Output of a DFT surrogate for materials that may not exist (not simulated directly):

| Compound | Symmetry | System | Functional | Remark | Result |
|---|---|---|---|---|---|
| Ba2RhNbO6 | Fm-3m | neutral oxygen-site vacancy (V(O)), O-rich | ML-r²SCAN | - | formation energy 4.27 eV |
| monolayer BiOI on NiSi2(110) | - | - | ML-r2SCAN+rVV10 | - | work of separation without relaxation 0.29 J/m2 |
| hexagonal Sc2O2S(0001) grown on trigonal Ge2Sb2Te5(0001) | - | - | ML-r2SCAN+rVV10 | this method failed a lab check | W_sep 0.30 J/m2 |
| LaMn2P2 | I4/mmm | Mn_La–La_Mn double antisite, charge: 0 | ML-r²SCAN | - | swap energy ΔE_swap for two nearby atoms 4.18 eV |
| Ca2ZnSb2 (110) | Ibam | from the bulk band edges | ML-HSE06 | - | IP 2.98 eV |
| CNSF5 | Pnma | - | ML-DD-RSH-CAM | - | predicted E_g 11.26 eV |
| K2Mg2O3 | P21/c | neutral oxygen-site vacancy (V(O)), O-rich | ML-r²SCAN | - | formation energy 6.32 eV |
| TaN(10-10) [P-6m2]/rhombohedral Sb2TeSe2(0001) Schottky contact | - | - | ML-r2SCAN+rVV10 with HSE06 band edges | this method failed a lab check | Schottky barrier Φ_n 0.50 eV |
| cubic aluminium antimonide | - | tellurium at the antimony position (Te(Sb)) | ML-HSE06 | further charges may be stable | trap level E_t − E_v (+1/0) 1.67 eV |
| BaSrCuH5 | I4/mmm | - | ML-HSE06 | - | predicted E_g 2.27 eV |
| ScGeF5 | C2/c | - | ML-r2SCAN+U and HSE06 | - | high-frequency dielectric constant 2.42 |
| Sr5CuO3(O2)3 (112) | P2/m | from the bulk band edges | ML-r2SCAN+U | - | IP 4.80 eV |
| ordered Sr0.5Ca0.5AgSn2Se6 | C2/c | - | ML-r2SCAN+rVV10 | - | predicted E_g 0.11 eV |
| SrZrO3/KxAg1−xTaO3 (x = 0.5) interface on a (001) BaSnO3 substrate | - | - | an ML model of a dielectric-dependent hybrid+SOC | this method failed a lab check | E_c(K0.5Ag0.5TaO3) - E_c(SrZrO3) -1.75 eV |
| Tm2Ir6C | Fm-3m | - | ML-r²SCAN | - | K_0 260 GPa |
| TlCuS | Pnma | at 300 K | ML-r2SCAN+rVV10 | - | isotope-pure lattice thermal conductivity (LTC) 0.67 W/(m K) |